Note: every value here is a machine-learned estimate of the named method's result; none was calculated or measured. Some random noise has been added.

For Au(001)/ZnF2(110) with 1.08 ML of S between film and substrate (remark: this method failed a lab check: a work of adhesion's change between two substrates), the ML-predicted r2SCAN+rVV10 work of separation (relaxed, with the impurity staying on whichever surface gives the lower energy) is 0.4 J/m².
For a complex of a substitutional Sb impurity at the La site and a Sc interstitial defect in hexagonal La2O3, ML-predicted hybrid DFT (HSE06) gives the pair binding energy (positive if bound) for neutral defects as 1.7 eV.
For the binding energy Eb for neutral defects (positive if bound) for interstitial H next to interstitial Pt in β-Ga2O3 (C2/m), the ML-predicted hybrid DFT (HSE06) value is 1.34 eV.
Modelling the Ni_i defect where W meets SiGe(001) (remark: an idealized interface) with ML-predicted DFT (r2SCAN), one finds that the segregation energy (best interface site versus semiconductor bulk, negative values favour pile-up) is -2.3 eV.
Within the ML-predicted hybrid DFT (HSE06) approximation, the neutral complex binding energy for the Pd adatom next to Cu at a site normally held by Te in single-layer MoTe2 takes the value 1.27 eV.
The binding energy (separated minus paired, all defects neutral) obtained with ML-predicted hybrid DFT (HSE06) for the Ru adatom adjacent to N on the Se sublattice in single-layer MoSe2 is 1.6 eV.
When the YSi/SiGe(001) interface with one P atom in place of a host Si atom (remark: an idealized interface) is treated with ML-predicted DFT (r2SCAN), the interface segregation energy (referenced to the dopant inside the semiconductor, negative if the best interface site attracts it) is about -1.66 eV.
The value we adopt for the ML-predicted DFT (r2SCAN) relaxed work of adhesion of the Ta(110)/YOF(0001) interface with N impurities at 8.1e14 cm⁻² (remark: not checked against measurements) is 0.3 J/m².
Question: For a nearest-neighbor Mn_i–Au_i pair in bixbyite In2O3, what is the binding energy of the complex (neutral pair from neutral constituents, positive if bound) in ML-predicted hybrid DFT (HSE06)? Answer: 0.98 eV.
